crystal & space group & case & method & remark & result \\
\hline
melt-quenched amorphous Zr0.73Zn0.27O1.73 & - & - & ML-r²SCAN+rVV10 & a learned potential made the glass & density 5.5 g/cm³ \\
Y5In2O2 & #74 & - & ML-r²SCAN & - & shear modulus 34 GPa \\
Ba8AgP5 & I41/acd & interstitial F, in the growth that favours it most & ML-r²SCAN with HSE06 band edges & further charges may be stable & formation energy with Fermi level in mid gap 0.5 eV \\
Mg2SiTe4 & #62 & nitrogen-for-tellurium substitution, in the growth that favours it most & ML-r²SCAN with HSE06 band edges & further charges may be stable & formation energy with Fermi level in mid gap 2.3 eV \\
(10-14)-oriented CsLaSe2 surface & #166 & - & ML-r²SCAN & - & ionization energy 4.6 eV \\
amorphous C63H13Nb24 at 2.708 g/cm³ & - & - & ML-r²SCAN+rVV10 & a learned potential made the glass & formation energy 0.3 eV/atom \\
La0.5Y0.5Ga0.25Sc0.75O3/BiInO3 heterostructure, (001) orientation, at the in-plane lattice constant of K0.5Na0.5TaO3 & - & - & an ML model of a dielectric-dependent hybrid+SOC & this method failed a lab check & hole barrier from the first layer into the second -1.0 eV \\
Li4SrAl2N4 & #14 & - & ML-r²SCAN & - & shear modulus 82 GPa \\
Rb2CdGeSe4 & #29 & - & ML-r²SCAN+rVV10 & - & bulk modulus 22 GPa \\
amorphous Mg43Nb30S27 & - & - & ML-r²SCAN+rVV10 & a learned potential made the glass & density 3.9 g/cm³ \\
Rb2Zr(IO3)6 & #148 & - & ML-HSE & - & energy of formation -0.8 eV/atom \\
Fr3(CO3)F & R-3c & (10-14) surface, from the bulk band edges & ML-r²SCAN & - & ionization energy 3.5 eV \\
NaCl(110)/Rb2HgO2(001) heterojunction, coincidence cell 2 & - & - & ML-r²SCAN+rVV10 with HSE06 band edges & - & valence offset (film less substrate) -2.2 eV \\
LaMg2Al9 & #166 & - & ML-r²SCAN & - & energy of formation -0.1 eV/atom \\
Y4Sc2Ge3C3 & C2/c & - & ML-r²SCAN & - & plasma frequency 2.5 eV \\
Si(001) with a ZrNi2Ga overlayer, with interfacial Pt & - & - & ML-r²SCAN with HSE06 band edges & this method failed a lab check & electron barrier 0.4 eV \\